Estimated by a model fitted to DFT

wurtzite ZnO, Cl_O-Si_Zn complex
functional: ML-estimated HSE06
binding energy of the neutral pair: -1.72 eV

InGaZnO4 (P2/m), Sc substituting for Ga with a single Sn atom replacing Zn as its nearest neighbour, an ordered alloy
functional: surrogate HSE06
charge-conserving binding energy for Sc_Ga(0) + Sn_Zn(+2) → Sc_Ga–Sn_Zn(+2): 0.05 eV

rutile SnO2, As on O's site next to Nb on Sn's site
functional: ML-HSE06
binding energy of the +6 complex: -0.9 eV

ZrSiO4 (I41/amd), Cu_Si-In_Si complex
functional: surrogate HSE06
binding energy (positive if they attract) (Cu_Si(0) + In_Si(-1) → Cu_Si–In_Si(-1)): 0.3 eV

hafnon, HfSiO4, complex of P at a site normally held by Si and a single Mn interstitial at nearest-neighbour separation
functional: ML-estimated HSE06
complex binding energy, P_Si(+1) + Mn_i(+1) → P_Si–Mn_i(+2): -0.13 eV

zinc-blende GaAs (F-43m), single As vacancy paired with one Ba atom in place of a host Ga atom at nearest-neighbour distance
functional: surrogate HSE06
binding energy (positive if they attract) (Ba_Ga(-1) + v_As(+1) → Ba_Ga–v_As(0)): 1.84 eV

bixbyite In2O3, P on O's site next to Zn on In's site
functional: ML-HSE06
binding energy (positive if they attract) (P_O(+1) + Zn_In(-1) → P_O–Zn_In(0)): 1.34 eV

zinc-blende ZnTe, single Sr atom replacing Zn immediately neighbouring La at a site normally held by Zn
functional: ML-estimated HSE06
pair binding energy for a Fermi level at the valence band's top: -0.02 eV

monoclinic HfO2 (P21/c), cadmium atom occupying a hafnium site paired with a lithium atom at an interstitial site
functional: surrogate HSE06
binding energy (positive if they attract) (Cd_Hf(-1) + Li_i(+1) → Cd_Hf–Li_i(0)): 0.73 eV

rutile GeO2, substitutional Zn on the Ge site in the first coordination shell of an extra Mn atom between lattice sites
functional: ML-predicted HSE06
binding energy (attraction positive) for Zn_Ge(-1) + Mn_i(+3) → Zn_Ge–Mn_i(+2): 3.34 eV

α-quartz SiO2, Nb_Si-Zr_Si complex
functional: ML-predicted HSE06
binding energy evaluated at mid-gap: 0.13 eV

corundum (Al2O3), Y atom occupying an Al site paired with a Co_i interstitial
functional: ML-predicted HSE06
neutral binding energy: 0.48 eV

β-Si3N4, complex of Ga in place of one Si atom and a vacant Si site
functional: ML-predicted HSE06
charge-conserving binding energy for Ga_Si(-1) + v_Si(-3) → Ga_Si–v_Si(-4): -1.26 eV

zinc-blende ZnSe (F-43m), Se on Zn's site next to a vacancy of Se
functional: ML-predicted HSE06
binding energy (positive if they attract) (Se_Zn(0) + v_Se(0) → Se_Zn–v_Se(0)): 1.65 eV

wurtzite GaN, strontium at a gallium site beside cadmium replacing a gallium atom
functional: surrogate HSE06
association energy for Cd_Ga(0) + Sr_Ga(+1) → Cd_Ga–Sr_Ga(+1): 0.34 eV

HfZrO4 (Pc), magnesium substituting for hafnium next to a copper atom at an interstitial site, an ordered alloy
functional: ML-estimated HSE06
defect-pair binding energy for Mg_Hf(-2) + Cu_i(+1) → Mg_Hf–Cu_i(-1): 0.92 eV

zinc-blende InP, Fe on In's site next to Ti on In's site
functional: ML-estimated HSE06
association energy for Fe_In(0) + Ti_In(+1) → Fe_In–Ti_In(+1): 0.02 eV

wurtzite AlN (P63mc), complex of a K_Al substitution and a K_i interstitial
functional: surrogate HSE06
binding energy, neutral complex from neutral partners: 5.17 eV

beta-Ga2O3 (C2/m), phosphorus on the oxygen site beside an arsenic atom occupying a gallium site
functional: estimated HSE06
energy lowering upon pairing, As_Ga(0) + P_O(-1) → As_Ga–P_O(-1): 0.72 eV

cubic Sc2O3 (Ia-3), vacancy of O next to interstitial Li
functional: estimated HSE06
binding energy (positive if they attract) (v_O(+2) + Li_i(+1) → v_O–Li_i(+3)): -0.35 eV

zinc-blende GaP, Al_Ga-Na_i complex
functional: surrogate HSE06
charge-conserving binding energy for Al_Ga(0) + Na_i(+1) → Al_Ga–Na_i(+1): 0.01 eV

silicon, first-neighbour pair formed by one Li atom in an interstitial position and one Sb atom in place of a host Si atom
functional: estimated HSE06
Fermi-level-dependent binding energy at mid-gap: -0.4 eV

Si2N2O (Cmc21), Te atom occupying an O site next to a missing Si atom
functional: ML-HSE06
binding energy for Te_O(0) + v_Si(0) → Te_O–v_Si(0): 6.45 eV

zinc-blende GaSb (F-43m), complex of a Nb atom occupying a Ga site and a Cr atom at an interstitial site
functional: estimated HSE06
binding energy of the pair in charge state 0: 0.34 eV

diamond-cubic Ge (Fd-3m), interstitial Li paired with substitutional As on the Ge site at nearest-neighbour distance
functional: ML-estimated HSE06
energy lowering upon pairing, As_Ge(+1) + Li_i(+1) + 2 e⁻ → As_Ge–Li_i(0): 0.05 eV

4H-SiC, F_Si substitution beside Au at a C site
functional: ML-predicted HSE06
binding energy (Fermi level at the conduction band's bottom): 2.66 eV

m-ZrO2, Al on Zr's site next to In on Zr's site
functional: estimated HSE06
pair binding energy at total charge +1: 1.46 eV

h-BN, Mg replacing a B atom paired with a Cr interstitial
functional: estimated HSE06
binding energy with pair and constituents neutral: 4.42 eV

fluorite CaF2, C on F's site next to Lu on Ca's site
functional: ML-HSE06
defect-pair binding energy for C_F(-1) + Lu_Ca(+1) → C_F–Lu_Ca(0): 1.26 eV

In0.5Ga0.5As, with In and Ga in alternate (001) planes (the real alloy is mostly random), Mg_Ga-Na_Ga pair
functional: ML-estimated HSE06
charge-conserving binding energy for Mg_Ga(-1) + Na_Ga(-2) → Mg_Ga–Na_Ga(-3): -0.62 eV

rhombohedral perovskite LaAlO3, one Al atom in an interstitial position adjacent to interstitial Na
functional: ML-estimated HSE06
pair binding energy (Al_i(+1) + Na_i(+1) → Al_i–Na_i(+2)): 0.13 eV

2H-MoS2 (P63/mmc), nearest-neighbor pair of a Sc_Mo substitution and In in place of one Mo atom
functional: ML-estimated HSE06
energy lowering upon pairing, In_Mo(-1) + Sc_Mo(-1) → In_Mo–Sc_Mo(-2): -0.32 eV